Machine-learned estimates follow: all values approximate what the named method would give, and none is a calculation or measurement. Some random noise has been added.

[ML-estimated r2SCAN] The segregation energy (energy change on moving the dopant from inside the semiconductor to its most stable interface site) for interstitial Mo at the boundary between Si(001) and a film of Nb (bcc) (remark: an idealized interface) is about -1.7 eV.
Question: For Pt(111)/baddeleyite-type HfO2(001) with F impurities at 9.5e14 cm⁻² between film and substrate (remark: this method failed a lab check: a work of adhesion's change between two substrates), what is the interfacial work of separation in ML-estimated r2SCAN+rVV10? Answer: 2.2 J/m2.
The ML-estimated r2SCAN functional places the relaxed work of separation (cost per unit area of detaching the film, with the impurity on the more favourable face) for a film of W(110) on B-ended CuAl2-type Mo2B(001) with Cl at a coverage of 0.89 ML at the interface (remark: not checked against measurements) at 0.9 J/m².
The predicted energy of segregation (dopant at the optimal interface site minus dopant in the semiconductor) for the Ga-on-Si substitution at the plane of contact between ScPd2Ga and Si(001) (remark: an idealized interface), using ML-estimated r2SCAN, is about -1.12 eV.
For one B atom in an interstitial position bound to the vacancy-dopant cluster As3V in silicon, the interstitial binding energy (relative to the existing neutral cluster and a distant neutral interstitial, positive if bound) at the ML-estimated HSE06 level of theory is 5.2 eV.
According to ML-estimated r2SCAN, the segregation energy (negative when the best interface site is more stable than a site inside the semiconductor) for PtGe on Si(001) with a single Pt interstitial at the interface (remark: an idealized interface) equals -1.44 eV.
The incremental binding energy (separate cluster and interstitial minus the combined complex, all neutral) that ML-estimated HSE06 assigns to a dopant-vacancy complex of composition As3V in Ge (Fd-3m) with an interstitial Pt atom attached is 3.0 eV.
The ML-estimated HSE06 binding energy (separated minus paired, all defects neutral) for interstitial N and Sc at a site normally held by Ga on neighbouring sites in GaAs is 1.9 eV.
Q: What is the ML-estimated HSE06 vacancy-dopant cluster binding energy (amount by which the neutral cluster lies below all its isolated neutral parts) for the CAlV complex in Si (Fd-3m)? A: about 2.0 eV.
Modelling interstitial Na next to an interstitial N atom in rhombohedral LaAlO3 with ML-estimated HSE06, one finds that the defect binding energy (pair and separate parts all uncharged, positive means bound) is about 4.00 eV.
System: zircon, ZrSiO4 with the Sr-on-Si substitution sitting right next to Al occupying one Si site; functional: ML-estimated HSE06; pair stabilization energy (energy saved by combining two neutral defects into a neutral complex): 0.8 eV.
